Properties predicted by machine learning for known or invented materials

Task: estimate the ML-r2SCAN meta-GGA result for F8IrNa2Pd in P-1.
Answer: Debye temp. 250 K